Machine-learning estimates, not calculations

## La(111) (Fm-3m)/HfO2(101) (P4_2/nmc) interface
estimated r²SCAN+rVV10 results
remark: this method failed a lab check: work of separation
W_sep: 1.8 J m⁻²

## Pd(111) (Fm-3m)/Ni3Si(100) (Pm-3m) interface
estimated r²SCAN+rVV10 results
W_sep: 4.8 J m⁻²

## Au(001)/BaF2(110) stack
estimated r²SCAN+rVV10 results
remark: this method failed a lab check: a work of adhesion's change between two substrates
W_sep: 0.4 J m⁻²

## TaRu(110) (P4/mmm)/BaAl2Te4(100) (P4/nbm) interface
estimated r²SCAN+rVV10 results
remark: this method failed a lab check: work of separation
W_sep: 1.9 J m⁻²

## SrHg(110) (Pm-3m)/Hf5Si3(10-10) (P6_3/mcm) interface
estimated r²SCAN+rVV10 results
W_sep: 2.2 J m⁻²

## SrS(100) (Fm-3m)/Ba2ZnAs2(010) (Ibam) interface
estimated r²SCAN+rVV10 results
W_sep: 0.4 J m⁻²

## Rh(001)/LiYF4(101) stack
estimated r²SCAN+rVV10 results
remark: this method failed a lab check: a work of adhesion's change between two substrates
W_sep: 0.6 J m⁻²

## Nb3Al2C(100) (P4_132)/BaTe2(112) (I4/mcm) interface
estimated r²SCAN+rVV10 results
remark: this method failed a lab check: work of separation
W_sep: 1.8 J m⁻²

## ZnS(110) (F-43m)/MgF2(100) (P4_2/mnm) interface
estimated r²SCAN+rVV10 results
W_sep: 0.3 J m⁻²

## Pt(111)/HfC(001) stack
estimated r²SCAN+rVV10 results
remark: this method has passed no lab check, and failed one on pairs that react
W_sep: 3.6 J m⁻²

## Fm-3m Co2MnAl(100) on Pm-3m HoMg(100)
estimated r²SCAN+rVV10 results
W_sep: 3.3 J m⁻²

## Ba(110)/MgGa2O4(001) stack
estimated r²SCAN+rVV10 results
remark: this method failed a lab check: a work of adhesion's change between two substrates
W_sep: 1.2 J m⁻²